A fitted model's guesses for known or invented materials (not calculations)

[ML-r²SCAN+U] FeLa2O4 (I41/a): electron effective mass = 1.53 m_e
[ML-r2SCAN] Mg3Li2Cl8 (R-3m, #166): electron effective mass = 0.44 m_e
[ML-r²SCAN+U] V2MnKRbO7 (P42/mnm, #136): electron effective mass = 12.3 m_e
[ML-r2SCAN] RbSbF6 (P42/mcm, #132): electron effective mass = 0.86 m_e